These calculated values have been blurred a little, so none is exact.

The segregation energy E_seg from the Si₀.₇₅Ge₀.₂₅ interior obtained with approximate hybrid DFT (HSE06) for O (interstitial) at the boundary between the Si₀.₇₅Ge₀.₂₅ layer and the underlying Si(110) (at a coverage of 1.19 × 10¹⁴ atoms cm⁻²) (remark: the alloy is an ordered stand-in) is about 0.02 eV.
For F-43m InSb(100) on Pnma BiF3(010), the VBO (InSb relative to BiF₃) expected from approximate r²SCAN+rVV10 with HSE06 band edges is about 4.72 eV.
Applied to 1L-tin diselenide/1L-zirconium diselenide, approximate r²SCAN+rVV10 with HSE06 band edges gives the CBO (SnSe₂ relative to ZrSe₂) as 0.04 eV.
When the Sn_Hf–Sr_Hf center in baddeleyite-type hafnium oxide (remark: some electrons of Sn_Hf–Sr_Hf(-4) may be the host's own) is treated with approximate hybrid DFT (HSE06), the pair binding energy (isolated defects minus complex) for (Sn_Hf–Sr_Hf) (q = -4) from Sn_Hf (q = -2) + Sr_Hf (q = -2) is -0.43 eV.
Note on O on N's site next to a vacancy of B in h-BN (P63/mmc) (remark: v_B can rearrange into a lower defect): pair binding energy (isolated defects minus complex) for neutral defects with approximate hybrid DFT (HSE06) is 6.5 eV.
Approximate hybrid DFT (HSE06) predicts the (1̄ 0 2) in-plane migration barrier for In migration by the interstitial mechanism in HfO2 (P21/c, monoclinic, charge +3) to be about 2.68 eV.
Here the three-dimensional diffusion barrier (upper limit) for the W–vacancy pair moving on the Hf sublattice in monoclinic hafnium oxide (q=-2) (remark: The r2SCAN search in the smaller supercell gave a path whose top lies 0.2 eV above this path's highest saddle in that same cell) is given by approximate DFT (r2SCAN) as 5.0 eV.
The approximate r²SCAN+rVV10 energy per unit area to separate the interface into unrelaxed slabs for a niobium nitride (100) contact to 1L-WS₂ is about 1.47 J m⁻².
The approximate r²SCAN+rVV10 work per unit area to separate the interface into two free surfaces for Cmcm ScGe2(021) on P-3m1 MgI2(01-11) (remark: this method failed a lab check: work of separation) is 0.32 J m⁻².
System: the Al-on-Si defect in atomic layer 2 (site 3, next to 4 Si atoms) of the Si/amorphous Ti₀.₅₀Si₀.₅₀ junction, wide sample 6; functional: approximate HSE06 with spin–orbit coupling; change in electron barrier height (ΔΦB,n): about 0.26 eV.
